ML-r2SCAN on a learned potential's paths gives Ca migration by the vacancy mechanism in SrCa2Zn6Ag2Pt (space group Imm2) (path: the easiest) a diffusion barrier of 1.09 eV.

ML-r2SCAN+rVV10 predicts that I4/mcm Mo5Ge3(101) on Fm-3m TiN(100), fit 2 (remark: this method failed a lab check) has an ideal work of separation of 2.29 J/m^2.

ML-r2SCAN gives Sc<sub>6</sub>MnZnNi<sub>16</sub> (space group No. 2) a ħω_p of 2.41 eV.

an ML model of the study of adsorption in HSE06+D4 (starting from r2SCAN's structures) gives Si<sub>2</sub>SnO<sub>5</sub>(101) (space group No. 62) a ΔE_F* (HSE06+D4) of 0.35 eV.